# Learned estimates of DFT results (not calculations)

Calculations on TlAlSiO4 (space group Pnma) with ML-hybrid DFT (HSE06) yield a predicted band gap of 4.85 eV.

Calculations on MgS₂ (space group C222₁, #20) with ML-G0W0 with spin-orbit coupling yield a predicted band gap of 3.78 eV.